{"formula": "Sc5Ni19P12", "sg": "P-62m, no. 189", "xc": "ML-r2SCAN", "estimated band gap [eV]": 0.0}